NaCa2LaO4 (space group P2/m) / ML-r2SCAN shifted to the HSE06 gap / birefringence in the long-wavelength limit: 0.049
monoclinic BiScSe$_3$ (space group P2$_1$/m) / ML-r2SCAN shifted to the HSE06 gap+SOC / birefringence in the long-wavelength limit: 0.31
monoclinic NaSrNbNiAs$_2$O$_{10}$ (space group Pc) / ML-r2SCAN+U shifted to the HSE06 gap / birefringence in the long-wavelength limit: 0.034
orthorhombic Sr$_2$BiInS$_5$ (space group Pba2) / ML-r2SCAN shifted to the HSE06 gap+SOC / birefringence in the long-wavelength limit: 0.121
rhombohedral LiMn(CO$_3$)$_2$ (space group R$\bar{3}$) / ML-r2SCAN+U shifted to the HSE06 gap / birefringence in the long-wavelength limit: 0.42
SrCaLuAlO5 (space group P21/m) / ML-r2SCAN shifted to the HSE06 gap / birefringence in the long-wavelength limit: 0.0211
monoclinic Cs$_3$Fe$_2$NiAgBr$_{13}$ (space group C2/m) / ML-r2SCAN+U+rVV10 shifted to the HSE06 gap / birefringence in the long-wavelength limit: 0.47
trigonal RaInBi (space group P3m1) / ML-r2SCAN+rVV10 shifted to the HSE06 gap / birefringence in the long-wavelength limit: 0.84
BaSrBe2Zn2N4 (space group P-1) / ML-r2SCAN shifted to the HSE06 gap / birefringence in the long-wavelength limit: 0.119
triclinic C$_{26}$H$_{26}$BrN$_3$O$_3$ (space group P1) / ML-r2SCAN+rVV10 shifted to the HSE06 gap / birefringence in the long-wavelength limit: 0.230
monoclinic PbHfGe$_2$O$_7$ (space group C2) / ML-r2SCAN shifted to the HSE06 gap+SOC / birefringence in the long-wavelength limit: 0.060
Y2PtO4(TeO3)2 (space group P-1) / ML-r2SCAN shifted to the HSE06 gap / birefringence in the long-wavelength limit: 0.149
monoclinic Rb$_2$Ta$_2$P$_2$S$_{11}$ (space group P2$_1$/m) / ML-r2SCAN+rVV10 shifted to the HSE06 gap / birefringence in the long-wavelength limit: 0.155
monoclinic Rb$_5$I$_3$Cl$_2$ (space group C2/m) / ML-r2SCAN shifted to the HSE06 gap+SOC / birefringence in the long-wavelength limit: 0.0036
CeFe4O6(OH)2Cl (space group Cc) / ML-r2SCAN+U shifted to the HSE06 gap / birefringence in the long-wavelength limit: 0.054
monoclinic H$_{18}$C$_{14}$S$_5$N$_{10}$O$_3$ (space group P2$_1$) / ML-r2SCAN+rVV10 shifted to the HSE06 gap / birefringence in the long-wavelength limit: 0.29
Ba6La2Ga3Ag3S18 (space group Cmm2) / ML-r2SCAN+rVV10 shifted to the HSE06 gap / birefringence in the long-wavelength limit: 0.128
monoclinic Sb$_6$H$_{19}$N$_4$O$_7$As (space group P2$_1$) / ML-r2SCAN+rVV10 shifted to the HSE06 gap / birefringence in the long-wavelength limit: 0.086
monoclinic Cu$_2$VO$_3$(AsO$_4$) (space group Cm) / ML-r2SCAN shifted to the HSE06 gap / birefringence in the long-wavelength limit: 0.177
tetragonal BeGa$_2$Se$_4$ (space group I$\bar{4}$) / ML-r2SCAN shifted to the HSE06 gap / birefringence in the long-wavelength limit: 0.0165
orthorhombic K$_2$LiCa$_3$As$_3$ (space group Pnma) / ML-r2SCAN shifted to the HSE06 gap / birefringence in the long-wavelength limit: 0.034
Sr12Sc3Al8Sb3O36 (space group Pm) / ML-r2SCAN shifted to the HSE06 gap / birefringence in the long-wavelength limit: 0.0126
K2Pb2US6 (space group C2/m) / ML-r2SCAN+rVV10 shifted to the HSE06 gap / birefringence in the long-wavelength limit: 0.36
NaBaGaS3 (space group Pnma) / ML-r2SCAN+rVV10 shifted to the HSE06 gap / birefringence in the long-wavelength limit: 0.043
monoclinic Na$_2$Cu$_2$NpO$_4$ (space group C2/m) / ML-r2SCAN shifted to the HSE06 gap / birefringence in the long-wavelength limit: 0.33
rhombohedral RbBiIn$_2$Br$_6$ (space group R3) / ML-r2SCAN+rVV10 shifted to the HSE06 gap / birefringence in the long-wavelength limit: 0.0221
beta-oxalic acid (C$_2$H$_2$O$_4$) / ML-r2SCAN+rVV10 shifted to the HSE06 gap / birefringence in the long-wavelength limit: 0.212
Rb2ReCl4F2 (space group C2/m) / ML-r2SCAN+rVV10 shifted to the HSE06 gap / birefringence in the long-wavelength limit: 0.167
La2Ti3O9 (space group P2/m) / ML-r2SCAN shifted to the HSE06 gap / birefringence in the long-wavelength limit: 0.056
orthorhombic lead disulfide (space group Pnnm) / ML-r2SCAN+rVV10 shifted to the HSE06 gap / birefringence in the long-wavelength limit: 0.50
CrOF4 (space group Amm2) / ML-r2SCAN+rVV10 shifted to the HSE06 gap / birefringence in the long-wavelength limit: 0.115
Ag14Cd2O9 (space group P-3) / ML-r2SCAN shifted to the HSE06 gap / birefringence in the long-wavelength limit: 0.0234